Machine-learning estimates, not calculations

| crystal | space group | system | theory | result |
|---|---|---|---|---|
| wurtzite AlN | - | extra, interstitial hydrogen atom paired with an extra, interstitial nitrogen atom | estimated HSE06 | charge-neutral pair binding energy 3.86 eV |
| HfO2 | Pca21 | Ti on Hf's site next to interstitial Fe | ML-HSE06 | pair binding energy at total charge -4 -0.05 eV |